Rough figures, taken from calculations and perturbed at random

Crystal	Symmetry	Case	Theory	Remark	Result
low quartz (silicon(IV) oxide)	-	S$_{\mathrm{O}}$-S$_{\mathrm{O}}$	approximate HSE	-	binding energy of the complex for neutral pair from neutral constituents (energy released on pairing) -0.77 eV
polar orthorhombic hafnium(IV) oxide	-	fluorine diffusing interstitially, singly negative	approximate HSE	-	ΔE$_m$ ([1 0 0] direction) 0.85 eV
diamond-cubic germanium	-	In$_{\mathrm{Ge}}$-In$_{\mathrm{Ge}}$	approximate HSE	-	(0/-1) level relative to the valence band maximum 0.48 eV
HfZrO4	Pc	La on Zr's site next to N on O's site, an ordered alloy	approximate HSE	-	binding energy of the complex for (La$_{\mathrm{Zr}}$–N$_{\mathrm{O}}$)[+1] from La$_{\mathrm{Zr}}$[-1] + N$_{\mathrm{O}}$[+2] (energy released on pairing) 1.06 eV
3C-carborundum	F-43m, cubic	H$_{\mathrm{i}}$-H$_{\mathrm{i}}$	approximate HSE	-	binding energy of the complex for neutral pair from neutral constituents (energy released on pairing) 2.54 eV
α-gallium mononitride	-	H$_{\mathrm{i}}$-N$_{\mathrm{i}}$	approximate HSE	-	binding energy of the complex for neutral pair from neutral constituents (energy released on pairing) 3.34 eV
cubic diindium trioxide	-	Zn$_{\mathrm{In}}$-V$_{\mathrm{In}}$	approximate HSE	the host may rearrange around Zn_In–v_In(+1); the host may rearrange around v_In(+1)	binding energy of the complex for (Zn$_{\mathrm{In}}$–V$_{\mathrm{In}}$)[+1] from Zn$_{\mathrm{In}}$[0] + V$_{\mathrm{In}}$[+1] (energy released on pairing) 1.04 eV
monoclinic ZrO2	P21/c	Ca on Zr's site next to N on O's site	approximate HSE	the host may rearrange around Ca_Zr–N_O(0); Ca_Zr–N_O(-1) has rearranged away from the named sites; the host may rearrange around Ca_Zr–N_O(-1)	(0/-1) level's depth below the conduction band minimum 2.93 eV
beta-Ga2O3	C2/m	Be on Ga's site next to a vacancy of Ga	approximate HSE	Be_Ga–v_Ga can rearrange into a lower defect	(-2/-3) level relative to the valence band maximum 2.25 eV
Al2O3	R-3c	N migration by the interstitial mechanism, corundum, charge +3	approximate HSE	r2SCAN's barrier changed by +0.36 eV from the smaller supercell to the larger, so it may not be converged in the cell's size	migration barrier in all three dimensions 3.25 eV
anatase (titanium(IV) oxide)	-	Mg$_{\mathrm{Ti}}$-V$_{\mathrm{O}}$	approximate HSE	-	binding energy of the complex for (Mg$_{\mathrm{Ti}}$–V$_{\mathrm{O}}$)[0] from Mg$_{\mathrm{Ti}}$[-2] + V$_{\mathrm{O}}$[+2] (energy released on pairing) 0.04 eV
zinc-blende indium monophosphide	-	diffusion of the Ga$_{\mathrm{In}}$-V$_{\mathrm{In}}$ complex, triply negative	approximate HSE	-	migration barrier in all three dimensions 2.17 eV